- CaNi on a ZrO<sub>2</sub> substrate: ML-r²SCAN (remark: a learned potential made the glass) unrelaxed work of separation 2.80 J/m²
- ordered Na<sub>0.5</sub>Li<sub>0.5</sub>GaSeS in C2/m, No. 12: ML-r²SCAN+rVV10 energy of formation -1.04 eV/atom
- ScCu on ZnS(001): ML-r²SCAN interface energy -1.51 J/m²
- ThPd2Si in Pnma: ML-r²SCAN plasma frequency 1.97 eV
- Ba<sub>13</sub>Sn<sub>8</sub>Ge<sub>6</sub>As<sub>22</sub> in I-42m, No. 121: ML-r²SCAN+rVV10 bulk modulus 40.2 GPa
- ScNi<sub>2</sub>/c-BN(001) interface: ML-r²SCAN with HSE06 band edges (remark: this method failed a lab check) electron barrier 3.60 eV
- MoRu<sub>4</sub>Ga<sub>3</sub> in I4/mmm, No. 139: ML-r²SCAN energy of formation -0.35 eV/atom
- ZnC2O4 in P21/c, F on O's site, in the growth that favours it most: ML-r²SCAN with HSE06 band edges (remark: further charges may be stable) formation energy with Fermi level in mid gap 1.70 eV
- LaOF in R-3m, No. 166, rhodium substitutional on lanthanum (RhLa): ML-DD-RSH-CAM (remark: further charges may be stable) transition level above valence band (+1/0) 2.58 eV
- Ti in the Cu matrix (T = 450 K): ML-r²SCAN free energy of segregation to grain boundaries -0.46 eV
- tetragonal Ta<sub>2</sub>Ni(211) on a cubic Y<sub>2</sub>O<sub>3</sub>(110) substrate: ML-r²SCAN+rVV10 with HSE06 band edges (remark: this method failed a lab check) electron barrier 1.23 eV
- TaAuTe<sub>4</sub> homobilayer: ML-r²SCAN+rVV10 (remark: this method failed a lab check) work of separation 0.342 J/m²